Machine-learning estimates, not calculations

| formula | symmetry | case | method | complex binding energy for neutral defects (> 0 is attractive) [eV] |
|---|---|---|---|---|
| 4H-SiC | #186 | Na-Al pair (Na_Si–Al_Si) | ML-estimated HSE06 | 0.66 |
| baddeleyite-type HfO2 | - | Mg-Be pair (Mg_Hf–Be_Hf) | estimated HSE06 | 1.46 |